A fitted model's guesses for known or invented materials

ML-r2SCAN, quasi-harmonic to first order run on FePaO4 in No. 65 finished: direction-averaged linear expansion coefficient αL(300 K) computed with the r2SCAN functional = 5.9 10⁻⁶/K
ML-r2SCAN, quasi-harmonic to first order run on TiRhAuZn in No. 99 finished: direction-averaged linear expansion coefficient αL(300 K) computed with the r2SCAN functional = 12.8 10⁻⁶/K
ML-r2SCAN, quasi-harmonic to first order run on Y15PtGe4 in No. 123 finished: direction-averaged linear expansion coefficient αL(300 K) computed with the r2SCAN functional = 12.0 10⁻⁶/K
ML-DFT-r2SCAN run on Nb2SnN in No. 194 finished: orientation-averaged linear expansion coefficient α(300 K) = 8.7 10⁻⁶/K
ML-r2SCAN, quasi-harmonic to first order run on Sr6Mg23In in No. 225 finished: direction-averaged linear expansion coefficient αL(300 K) computed with the r2SCAN functional = 18.8 10⁻⁶/K
ML-r2SCAN, quasi-harmonic to first order run on Zn2Ga2O5 in Imm2 finished: direction-averaged linear expansion coefficient αL(300 K) computed with the r2SCAN functional = 4.8 10⁻⁶/K
ML-DFT-r2SCAN run on CuCrTiS4 in No. 1 finished: orientation-averaged linear expansion coefficient α(300 K) = 11.2 10⁻⁶/K
ML-r2SCAN+rVV10 run on TlGaSb2 in No. 122 finished: orientation-averaged linear expansion coefficient α(300 K) = 7.0 10⁻⁶/K
ML-DFT-r2SCAN run on RaCu2O2 in No. 141 finished: orientation-averaged linear expansion coefficient α(300 K) = 10.0 10⁻⁶/K
ML-r2SCAN+rVV10 run on NbAs2Se2 in No. 166 finished: orientation-averaged linear expansion coefficient α(300 K) = 12.3 10⁻⁶/K
ML-r2SCAN, quasi-harmonic to first order run on MnZn2PdCO8 in P-1 finished: direction-averaged linear expansion coefficient αL(300 K) computed with the r2SCAN functional = 7.5 10⁻⁶/K
ML-DFT-r2SCAN run on ZrAl12 in Fm-3m finished: orientation-averaged linear expansion coefficient α(300 K) = 14.8 10⁻⁶/K
ML-r2SCAN+rVV10, quasi-harmonic to first order run on Cs2GeS3 in No. 12 finished: direction-averaged linear expansion coefficient αL(300 K) computed with the r2SCAN functional = 28.6 10⁻⁶/K
ML-r2SCAN, quasi-harmonic to first order run on Mo7Tc in No. 166 finished: direction-averaged linear expansion coefficient αL(300 K) computed with the r2SCAN functional = 5.5 10⁻⁶/K
ML-r2SCAN+rVV10 run on SrU2S6 in No. 162 finished: orientation-averaged linear expansion coefficient α(300 K) = 9.4 10⁻⁶/K
ML-r2SCAN, quasi-harmonic to first order run on ScCoSbAsPt2O12 in P-1 finished: direction-averaged linear expansion coefficient αL(300 K) computed with the r2SCAN functional = 5.2 10⁻⁶/K